Machine-learning estimates, not calculations

One Y atom in place of a host Hf atom directly beside an interstitial O atom in ferroelectric orthorhombic HfO2 was studied in ML-predicted HSE06 (remark: shallow levels aren't counted), where its energy of the +1/-1 transition below the conduction band bottom equals 4.93 eV.

Within ML-HSE06, W in place of one Al atom next to Zr at an Al site in wurtzite AlN is found to have a charge-conserving binding energy for W_Al(+3) + Zr_Al(+1) → W_Al–Zr_Al(+4) of -1.58 eV.

Zinc in place of one silicon atom next to a fluorine interstitial in α-quartz SiO2 was studied in surrogate HSE06, where its fixed-charge binding energy (q = +1) equals 1.2 eV.

Within ML-estimated r2SCAN, Y_i(+3) in rhombohedral LiTaO3 is found to have an energy barrier for diffusion (excluding formation) of 2.58 eV.

Si substituting for In and the S-on-O substitution side by side in bixbyite In2O3 [Ia-3] was studied in ML-estimated HSE06, where its fixed-charge binding energy for S_O(+2) + Si_In(+1) → S_O–Si_In(+3) equals 0.49 eV.

Nb replacing an Al atom next to substitutional S on the O sublattice in α-Al2O3 was studied in ML-estimated HSE06, where its complex binding energy, Nb_Al(0) + S_O(0) → Nb_Al–S_O(0) equals 0.52 eV.

Mg on the Zr site paired with Mn on the Zr site in HfZrO4 [Pc] (an ordered alloy) was studied in estimated HSE06, where its neutral-state association energy equals 0.83 eV.

One Mg atom in place of a host Ge atom immediately neighbouring the C-on-Si substitution in SiGe, ordered as zinc blende (the real alloy is random) was studied in estimated HSE06, where its binding energy for all-neutral constituents equals 0.83 eV.

Within surrogate HSE06, the Mg_Hf-C_i pair in HfSiO4 [I41/amd] is found to have a binding energy (positive if they attract) (Mg_Hf(-2) + C_i(-2) → Mg_Hf–C_i(-4)) of -1.3 eV.

Nb(i) in charge state +1 in silicon was studied in ML-predicted r2SCAN, where its diffusion barrier equals 2.02 eV.

The Fe_C-V_C pair with charge 0 in SiC [F-43m] (3C) was studied in ML-r2SCAN, where its migration enthalpy equals 5.1 eV.

Within surrogate HSE06, a complex of N at an O site and Se replacing an O atom in monoclinic ZrO2 [P21/c] (remark: shallow levels aren't counted) is found to have a +1/-1 ionization level above the VBM of 2.48 eV.

Within ML-estimated HSE06, the Hf_La-Hf_La complex in hexagonal La2O3 is found to have a fixed-charge binding energy (q = -1) of 0.45 eV.

Within ML-estimated HSE06, substitutional Cu on the Ga site and Li at an interstitial site side by side in zinc-blende GaP (remark: shallow levels aren't counted) is found to have an energy of the 0/-1 transition above the valence band top of 0.32 eV.

Within ML-estimated HSE06, a complex of Al substituting for Mg and an interstitial vanadium atom in MgO is found to have an association energy for Al_Mg^{•} + vanadium_i^{•} -> (Al_Mg-vanadium_i)^{••} (energy released on pairing) of -0.13 eV.

O on As's site next to interstitial Li in zinc-blende GaAs was studied in ML-estimated HSE06, where its neutral complex dissociation energy equals 1.33 eV.

A complex of one As atom in place of a host O atom and the Zn_Y substitutional defect at nearest-neighbour separation in C-type Y2O3 was studied in ML-estimated HSE06, where its association energy for As_O(0) + Zn_Y(-1) → As_O–Zn_Y(-1) equals 1.39 eV.

Within estimated HSE06, W_i^+2 in MoS2 [P63/mmc] (bulk 2H) is found to have an energy barrier for diffusion (excluding formation) of 1.37 eV.

Within surrogate HSE06, N on P's site next to interstitial Cr in zinc-blende InP is found to have a binding energy of the +1 complex of 0.26 eV.

Within ML-predicted HSE06 hybrid DFT, a defect pair of a substitutional Sb impurity and a substitutional vanadium impurity in diamond-cubic Ge [Fd-3m] is found to have a binding energy of the complex for Sb_Ge[+1] + vanadium_Ge[+1] ⇌ (Sb_Ge-vanadium_Ge)[+2] (positive means attraction) of -0.1 eV.

Within estimated HSE06, Sb on interstitial sites carrying total charge +5 in CaF2 [Fm-3m] (fluorite-type) is found to have a kinetic barrier to long-range diffusion of 2.94 eV.

Within ML-estimated HSE06, a Si_Ga substitution beside a Ca atom occupying a Ga site in beta-Ga2O3 is found to have a binding energy (positive if they attract) (Fermi level at the conduction band's bottom) of 0.56 eV.

A complex of Na at a Ti site and a Li atom at an interstitial site in rutile TiO2 was studied in surrogate HSE06, where its stabilization energy of the pair in Na_Ti(-1) + Li_i(+1) → Na_Ti–Li_i(0) equals 0.25 eV.

Within ML-estimated HSE06, a nearest-neighbor pair of Sc on the Ga site and Be at a Zn site in InGaZnO4 [P2/m] (an ordered alloy) is found to have a binding energy (Fermi level at mid-gap) of 0.11 eV.